Compound, Functional, Estimated first layer's gap [eV]
Al0.75Ga0.25As0.625Sb0.375/In0.875Al0.125As on In0.8125Ga0.1875P(001), ML-HSE06+SOC, 1.54
In0.4375Ga0.5625As0.4375Sb0.5625/AlAs on InP(110), ML-HSE06+SOC, 0.363
"InAs/AlP heterojunction, strained to In0.625Al0.375As (110)", ML-HSE06+SOC, 0.338
In0.5625Ga0.4375As/Si0.09375Ge0.90625 on InP(001), ML-HSE06+SOC, 0.60